Estimated by a model fitted to DFT

Compound	Symmetry	Case	Functional	Kinetic barrier to long-range diffusion [eV]
SiC	P63mc	Cd on C moving with a neighbouring V_C, q = +2, 4H	surrogate r2SCAN	4.65